formula  space group  functional  states at the Fermi level [per eV per atom]
hexagonal Sr2NiInSi2  #187  ML-r²SCAN  0.404
monoclinic Ta5W7  #12  ML-r²SCAN  0.483
monoclinic Y8FeIr2  #12  ML-r²SCAN  0.86
Ni2Pd7Sb  C2/m  ML-r²SCAN  0.617